## a-Zn₀.₇Si₀.₃O₁.₃/InAs
ML-r2SCAN with hybrid band edges results
remark: a learned potential made the glass; this method failed a lab check
electron barrier: 2.1 eV